Estimates, from a fitted model

Each compound, then its ML-estimated band gap [electron volts]
MoSn<sub>3</sub>Hg<sub>2</sub>Ba<sub>9</sub>O<sub>6</sub> = 0.72
Rb<sub>1.56</sub>Ni<sub>0.9</sub>Ti<sub>7.1</sub>O<sub>16</sub> = 2.49
CuCa<sub>2</sub>O<sub>2</sub>H<sub>2</sub> (I4/mmm) = 2.59
Ag<sub>3</sub>Er<sub>2</sub>CsO<sub>5</sub> = 2.91
NiScBaS<sub>3</sub> = 1.33
Sn<sub>2</sub>AlCsS<sub>6</sub> = 2.81
ScMnCsS<sub>4</sub> = 1.33
PtRb<sub>2</sub>I<sub>2</sub>F<sub>4</sub> = 1.77
Na<sub>2</sub>BaSe<sub>4</sub>Si (P3<sub>2</sub>21) = 3.29
AsBaS (C2/m) = 1.43
SrPBrO<sub>2</sub> = 4.90
Si<sub>2</sub>Ru = 0.83
Pr<sub>1.98</sub>Nd<sub>0.02</sub>Te<sub>2</sub>O<sub>7</sub> = 3.62
CuHg<sub>2</sub>AlS<sub>2.4</sub>O<sub>1.6</sub> = 1.45
CoCa<sub>2</sub>Sb<sub>2</sub>O<sub>8</sub> = 2.71
EuKP<sub>2</sub>O<sub>9</sub> = 2.45
In0.25Y0.75Ag1.75Sb5.75Se11 = 0.87
Rb<sub>2</sub>Si<sub>2</sub>Hg<sub>3</sub>S<sub>8</sub> = 2.85
MnSrGeS<sub>4</sub> = 2.77
Rb3Ga0.75Ge7Sb2.25S20 = 2.59
Tl4Hf3Se14 = 1.11
Tl0.8In0.9Sn0.1Se2 = 1.74
Gd<sub>0.9</sub>Eu<sub>0.1</sub>H<sub>3</sub>O<sub>3</sub> = 5.56
CuNa<sub>2</sub>SbSe<sub>3</sub> (P2<sub>1</sub>/c) = 1.41
In<sub>5</sub>GeSr<sub>4</sub>S<sub>12</sub> = 2.68
B<sub>0.72</sub>Y<sub>0.28</sub>P = 1.01
LiP<sub>4</sub>N<sub>7</sub> = 4.92
ScNi<sub>2</sub>GeO<sub>6</sub> = 3.52
Ca<sub>0.98</sub>Sr<sub>0.02</sub>Zn<sub>2</sub>N<sub>2</sub> = 1.89
La2HfSnO7 = 4.51
SnCuAlTe<sub>4</sub> = 0.83
Sc1.3Cr0.7Si2O7 = 4.14